Machine-learning estimates, not calculations

| crystal | space group | system | method | result |
|---|---|---|---|---|
| bixbyite In2O3 | Ia-3 | Sn occupying one In site paired with one Br atom in place of a host O atom at nearest-neighbour distance | estimated HSE06 | charge-neutral pair binding energy -0.59 eV |
| wurtzite AlN | - | interstitial Cr next to interstitial Li | ML-estimated HSE06 | association energy for Cr_i(-1) + Li_i(+1) + e⁻ → Cr_i–Li_i(-1) 1.44 eV |
| cubic GaAs | - | interstitial Li atom as a nearest neighbour of the As monovacancy | ML-estimated HSE06 | neutral complex dissociation energy 1.51 eV |
| anatase TiO2 | - | 1NN complex of Y at a site normally held by Ti with P on the O sublattice | surrogate HSE06 | complex binding energy, P_O(-1) + Y_Ti(-1) → P_O–Y_Ti(-2) -0.38 eV |
| SiO2 | P3221 | vacancy-mediated Se diffusion, α-quartz, on O's site, paired with a vacancy of O, charge 0 | surrogate r2SCAN | migration enthalpy 4.91 eV |
| diamond | - | P on C's site next to Zn on C's site | estimated HSE06 | pair binding energy for a Fermi level at mid-gap 1.54 eV |
| GeO2 | P42/mnm | +1 state of Ga on interstitial sites, rutile | estimated r2SCAN | migration barrier 0.55 eV |
| AlAs | - | substitutional P on the Al sublattice diffusing with a Al vacancy, q = -1, zinc-blende | estimated r2SCAN | rate-limiting migration barrier 2.5 eV |
| beta-Si3N4 | - | one Br atom in place of a host N atom immediately neighbouring substitutional S on the N site | ML-HSE06 | binding energy of the -3 complex 0.17 eV |
| InGaZnO4 | P2/m | vacant O site beside Na at a Ga site, an ordered alloy | estimated HSE06 | charge-neutral pair binding energy 5.31 eV |
| bixbyite Sc2O3 | - | complex of a phosphorus atom occupying a scandium site and a nickel interstitial | ML-predicted HSE06 | binding energy with pair and constituents neutral 1.47 eV |
| LiTaO3 | - | As_i in the +3 charge state, rhombohedral | surrogate r2SCAN | migration energy 1.83 eV |